Surrogate-model predictions

According to surrogate HSE06, Ca on Si's site next to interstitial F in low quartz (SiO2) has a defect-pair binding energy for Ca_Si(0) + F_i(-1) → Ca_Si–F_i(-1) of 1.8 eV.